Properties predicted by machine learning for known or invented materials (not simulated directly).

With ML-r2SCAN+rVV10, we obtain for cubic ScPd3 (110) with a monoclinic TaS3 (10-1) overlayer, lattice match 4 (remark: this method failed a lab check) a work of separation per unit area of 1.6 J/m².
Calculations on tetragonal ZrSiSe (001) with a tetragonal TiAl3 (001) overlayer with ML-r2SCAN+rVV10 (remark: this method failed a lab check) yield a work of separation per unit area of 1.5 J/m².
With ML-r2SCAN+rVV10, we obtain for orthorhombic YCuS2 (100) with a cubic Ir (111) overlayer, lattice match 2 (remark: this method failed a lab check) a work of separation per unit area of 1.7 J/m².
Calculations on spinel ZnCr2O4 (111) with a tetragonal V3B2 (110) overlayer, lattice match 3 with ML-r2SCAN+rVV10 (remark: this method failed a lab check) yield a work of separation per unit area of 3.3 J/m².
With ML-r2SCAN+rVV10, we obtain for trigonal La2O3 (0001) with a hexagonal Mg (0001) overlayer, lattice match 3 (remark: this method failed a lab check) a work of separation per unit area of 0.7 J/m².
With ML-r2SCAN+rVV10, we obtain for P42/mnm MgF2(100) on P42/mcm AgTaF6(102) (remark: this method failed a lab check) a work of separation per unit area of 0.7 J/m².
Calculations on rhombohedral KLaS2 (10-11) with a rock-salt LiF (100) overlayer with ML-r2SCAN+rVV10 (remark: this method failed a lab check) yield a work of separation per unit area of 0.2 J/m².
With ML-r2SCAN+rVV10, we obtain for hexagonal CrSb (10-10) with a X1-La2SiO5 (100) overlayer, lattice match 2 (remark: this method failed a lab check) a work of separation per unit area of 0.6 J/m².
Calculations on cubic AlP (110) with a cubic LaMg (100) overlayer with ML-r2SCAN+rVV10 (remark: this method failed a lab check) yield a work of separation per unit area of 2.0 J/m².
With ML-r2SCAN+rVV10, we obtain for Im-3m W(100) on P4mm PbTiO3(210) (remark: this method failed a lab check) a work of separation per unit area of 2.8 J/m².
With ML-r2SCAN+rVV10, we obtain for layered antiperovskite Na4OI2 (001) with an antifluorite Na2O (111) overlayer (remark: this method failed a lab check) a work of separation per unit area of 0.2 J/m².
With ML-r2SCAN+rVV10, we obtain for tetragonal SnO2 (110) with a rhombohedral PdCoO2 (01-12) overlayer, lattice match 2 (remark: this method failed a lab check) a work of separation per unit area of 1.3 J/m².
With ML-r2SCAN+rVV10, we obtain for Fm-3m ZrO2(110) on P42/mnm SnO2(100) (remark: this method failed a lab check) a work of separation per unit area of 1.5 J/m².
With ML-r2SCAN+rVV10, we obtain for zinc-blende ZnTe (100) with a X1-La2SiO5 (010) overlayer (remark: this method failed a lab check) a work of separation per unit area of 0.7 J/m².
Calculations on rhombohedral Al2O3 (0001) with a tetragonal PbTiO3 (100) overlayer with ML-r2SCAN+rVV10 (remark: this method failed a lab check) yield a work of separation per unit area of 2.2 J/m².
With ML-r2SCAN+rVV10, we obtain for monoclinic ZnSiO3 (110) with a β-Ta2N (11-2-1) overlayer (remark: this method failed a lab check) a work of separation per unit area of 2.2 J/m².
Calculations on tetragonal Ca4As2O (001) with a phase III KNO3 (11-20) overlayer with ML-r2SCAN+rVV10 (remark: this method failed a lab check) yield a work of separation per unit area of 0.5 J/m².
Calculations on cubic Si (110) with a cubic TiN (100) overlayer, lattice match 4 with ML-r2SCAN+rVV10 (remark: this method failed a lab check) yield a work of separation per unit area of 1.4 J/m².
Calculations on IrN (100) (Fm-3m) with a cubic ZrMo2 (110) overlayer with ML-r2SCAN+rVV10 (remark: this method failed a lab check) yield a work of separation per unit area of 5.1 J/m².
With ML-r2SCAN+rVV10, we obtain for monoclinic TiS3 (001) with a trirutile Bi2MgO6 (110) overlayer (remark: this method failed a lab check) a work of separation per unit area of 0.7 J/m².
Calculations on Pm-3m YbIn(100) on Pnma CaSnO3(100) with ML-r2SCAN+rVV10 (remark: this method failed a lab check) yield a work of separation per unit area of 3.4 J/m².
Calculations on monoclinic InNbO4 (010) with a ZrSi2-type HfGe2 (010) overlayer with ML-r2SCAN+rVV10 (remark: this method failed a lab check) yield a work of separation per unit area of 2.2 J/m².
With ML-r2SCAN+rVV10, we obtain for Sr2Nb2O7 (010) (Cmcm) with a tetragonal Pb2ZrTiO6 (100) [perovskite (110)] overlayer (remark: this method failed a lab check) a work of separation per unit area of 1.1 J/m².
With ML-r2SCAN+rVV10, we obtain for rhombohedral B6As (01-12) with a cubic LiCl (100) overlayer (remark: this method failed a lab check) a work of separation per unit area of 0.7 J/m².
Calculations on hexagonal MoTe2 (0001) with an orthorhombic CaZrO3 (100) overlayer with ML-r2SCAN+rVV10 (remark: this method failed a lab check) yield a work of separation per unit area of 0.4 J/m².
Calculations on cubic Si (110) with an A15 Nb3Te (110) overlayer with ML-r2SCAN+rVV10 (remark: this method failed a lab check) yield a work of separation per unit area of 4.3 J/m².
With ML-r2SCAN+rVV10, we obtain for Fm-3m Pt(111) on Pnma Ca2Ge(001) (remark: this method failed a lab check) a work of separation per unit area of 3.1 J/m².
With ML-r2SCAN+rVV10, we obtain for trirutile ZnSb2O6 (100) with a L12 ThRh3 (100) overlayer (remark: this method failed a lab check) a work of separation per unit area of 2.9 J/m².
With ML-r2SCAN+rVV10, we obtain for tetragonal Pb2ZrTiO6 (110) [perovskite (100)] with a 413 MAX phase AlTi4N3 (0001) overlayer (remark: this method failed a lab check) a work of separation per unit area of 3.0 J/m².
Calculations on P63/mmc WS2(0001) on Cmc21 BaZnF4(110), fit 2 with ML-r2SCAN+rVV10 (remark: this method failed a lab check) yield a work of separation per unit area of 0.3 J/m².
Calculations on tetragonal SnO (001) with a tetragonal BaS3 (100) overlayer with ML-r2SCAN+rVV10 (remark: this method failed a lab check) yield a work of separation per unit area of 0.3 J/m².
Calculations on α-Al (110) with a rhombohedral MgAl2Se4 (0001) overlayer, lattice match 4 with ML-r2SCAN+rVV10 (remark: this method failed a lab check) yield a work of separation per unit area of 0.3 J/m².